# Surrogate-model predictions for known or invented materials (not simulated directly)

Y2Cu16Zn (R3m, rhombohedral)
functional: ML-r2SCAN meta-GGA
predicted band-gap energy: 0.00 eV